MoMgSr<sub>2</sub>N<sub>4</sub> (No. 59), Sr<sub>Mg</sub> defect, at the defect's most favorable μ limit by ML-r2SCAN with HSE06 band edges (remark: further charges may be stable) => formation energy with Fermi level in mid gap 1.26 eV
I4/mmm ZrH2(112) on P42/mnm SnO2(100) by ML-r2SCAN+rVV10 (remark: this method failed a lab check) => work of separation 2.87 J/m²
Co<sub>2</sub>MgBaF<sub>8</sub> (No. 2) by ML-r2SCAN+U => mean electron effective mass 8.3 m_e
PbZrO<sub>3</sub>/BiScO<sub>3</sub> heterojunction, (001) orientation, at the in-plane lattice constant of KNbO<sub>3</sub> by an ML model of a dielectric-dependent hybrid + SOC (remark: this method failed a lab check) => hole barrier from the first layer into the second 0.01 eV
amorphous Si<sub>0.72</sub>Sn<sub>0.28</sub>O<sub>x</sub> by ML-r2SCAN+rVV10 (remark: a learned potential made the glass) => Young's modulus 69 GPa
NiCrO4 (Cmcm), neutral Ni vacancy, Ni-rich by ML-r2SCAN+U => formation energy 5.41 eV
Fm-3m KCl(100) on R3m InSe(0001) by ML-r2SCAN+rVV10 with HSE06 band edges => valence offset (film less substrate) -1.63 eV
Ge<sub>4</sub>SeS<sub>3</sub>(-112) surface (No. 2), from the bulk band edges by ML-DFT-HSE06 => ionization energy 5.49 eV
CoAs/Si(111) Schottky junction by ML-r2SCAN with HSE06 band edges (remark: this method failed a lab check) => electron barrier 0.51 eV
Cd(10-10) contact to single-layer PtTe<sub>2</sub> by ML-r2SCAN+rVV10 with HSE06 band edges (remark: this method failed a lab check) => electron barrier 0.66 eV
Co<sub>2</sub>ZnS<sub>4</sub> (No. 10) by ML-r2SCAN, quasi-harmonic to first order => mean linear thermal expansion at 300 K by r2SCAN 12.1 10⁻⁶/K
β-Al<sub>1.5</sub>In<sub>0.25</sub>Ga<sub>0.25</sub>O<sub>3</sub>/β-Ga<sub>1.25</sub>Al<sub>0.75</sub>O<sub>3</sub> heterojunction, (001) orientation, at the in-plane lattice constant of β-Al<sub>0.5</sub>Ga<sub>1.5</sub>O<sub>3</sub> by an ML model of a dielectric-dependent hybrid + SOC (remark: this method failed a lab check) => hole barrier from the first layer into the second -0.20 eV
β-Al0.75Ga1.25O3/β-Al0.5In0.25Ga1.25O3 on β-Al0.75Ga1.25O3(010) by an ML model of a dielectric-dependent hybrid + SOC (remark: this method failed a lab check) => electron barrier from the first layer into the second -0.62 eV
NaB<sub>3</sub>Se<sub>5</sub> (No. 33) by ML-DFT-r2SCAN => electronic permittivity by r2SCAN 5.19
NbFe12Co4Pd9 (Pmm2), (111) surface by ML-DFT-r2SCAN => work function 4.36 eV
film of Cu<sub>3</sub>Au(111) on Hf-terminated aluminium diboride-type HfB<sub>2</sub>(0001) by ML-r2SCAN+rVV10 (remark: this method failed a lab check) => work of separation 4.16 J/m²